Machine-learning estimates, not calculations

Fd-3m LuIr2(100) on Pa-3 CuS2(100) by ML-r2SCAN+rVV10 → W_sep 3.38 J m-2
cubic LaSn3(100) on top of tetragonal Ca4P2O(001) by ML-r2SCAN+rVV10 (remark: this method failed a lab check: work of separation) → W_sep 0.95 J m-2
P63/mmc Cr2AlC(0001) on R-3m Ba3As2O8(0001) by ML-r2SCAN+rVV10 (remark: this method failed a lab check: work of separation) → W_sep 0.51 J m-2
P-62m Pd2Ge(10-10) on Fm-3m Cu(100) by ML-r2SCAN+rVV10 → W_sep 2.95 J m-2
Pm-3m TbZn(110) on R-3c Al2O3(01-12) by ML-r2SCAN+rVV10 (remark: this method failed a lab check: work of separation) → W_sep 1.65 J m-2
monoclinic InNbO4(010) on top of tetragonal AgInS2(110) by ML-r2SCAN+rVV10 → W_sep 0.55 J m-2
cubic Mo3Si(110) on top of cubic MgO(100) by ML-r2SCAN+rVV10 (remark: this method failed a lab check: work of separation) → W_sep 1.3 J m-2
P4/mmm NbIr(100) on I4/mcm W5Si3(110) by ML-r2SCAN+rVV10 → W_sep 5.03 J m-2
tetragonal MnPd(101) on top of cubic TaN(100) by ML-r2SCAN+rVV10 → W_sep 2.39 J m-2
cubic TmAu(110) on top of cubic Cr(111) by ML-r2SCAN+rVV10 → W_sep 2.72 J m-2
cubic CrN(100) on top of cubic ZnCr2O4(100) by ML-r2SCAN+rVV10 → W_sep 1.98 J m-2
cubic Ti3AlN(110) on top of cubic YH2(110) by ML-r2SCAN+rVV10 → W_sep 2.35 J m-2
cubic GaAs(111)B on top of cubic ThO2(111) by ML-r2SCAN+rVV10 → W_sep 0.95 J m-2
tetragonal MoO2(101) on top of cubic Ni3Ge(110) by ML-r2SCAN+rVV10 → W_sep 2.61 J m-2
cubic Si(110) on top of hexagonal Li3N(10-10) by ML-r2SCAN+rVV10 → W_sep 1.82 J m-2
I4/mcm W2B(211) on P63/mcm Hf5Ge3(10-10) by ML-r2SCAN+rVV10 → W_sep 4.75 J m-2
tetragonal Nb5Si3(110) on top of hexagonal Ti(0001) by ML-r2SCAN+rVV10 → W_sep 4.88 J m-2
P63/mmc Tc(0001) on R-3 ZnTiO3(0001) by ML-r2SCAN+rVV10 (remark: this method failed a lab check: work of separation) → W_sep 1.51 J m-2
P4/mmm TaRu(101) on R-3m NaN3(01-12) by ML-r2SCAN+rVV10 (remark: this method failed a lab check: work of separation) → W_sep 1.02 J m-2
cubic MgO(100) on top of tetragonal ZnIn2Se4(001) by ML-r2SCAN+rVV10 → W_sep 0.65 J m-2
P-6m2 NbN(10-10) on R-3m KLuS2(10-11) by ML-r2SCAN+rVV10 (remark: this method failed a lab check: work of separation) → W_sep 0.41 J m-2
P6/mmm HfB2(10-11) on Pnma P2O5(100) by ML-r2SCAN+rVV10 (remark: this method failed a lab check: work of separation) → W_sep 0.66 J m-2
tetragonal Pd4S(110) on top of cubic YbHg(100) by ML-r2SCAN+rVV10 → W_sep 3.71 J m-2
trigonal PtSe2(0001) on top of tetragonal NbGa3(001) by ML-r2SCAN+rVV10 → W_sep 1.18 J m-2